Machine-learning estimates, not calculations

* MgTe₂ (100) [Pa3̄]/Zr₃GeO₈ (001) [I4̄2m] junction: surrogate r2SCAN+rVV10 W_sep 0.63 J m-2
* MgAu (110) [Pm3̄m]/LaZn₅ (112̄1) [P6/mmm] junction: surrogate r2SCAN+rVV10 W_sep 1.97 J m-2
* Cmcm SrSn(010) on I41/amd MoB(001): surrogate r2SCAN+rVV10 W_sep 1.5 J m-2
* TaO₂ (110) [P4₂/mnm]/XeF₃ (101̄) [P2₁/c] junction: surrogate r2SCAN+rVV10 (remark: this method failed a lab check: work of separation) W_sep 2.89 J m-2
* BaNbO₃ (110) [Pm3̄m]/AuSn₄ (110) [Ccce] junction: surrogate r2SCAN+rVV10 W_sep 0.8 J m-2
* MoSi₂ (101) [I4/mmm]/MnO₂ (100) [P4₂/mnm] junction: surrogate r2SCAN+rVV10 (remark: this method failed a lab check: work of separation) W_sep 2.45 J m-2
* P4/nmm LaSF(101) on C2/c Ba2ZnO3(001): surrogate r2SCAN+rVV10 W_sep 0.98 J m-2
* IrO₂ (110) [P4₂/mnm]/Zn (0001) [P6₃/mmc] junction: surrogate r2SCAN+rVV10 W_sep 2.11 J m-2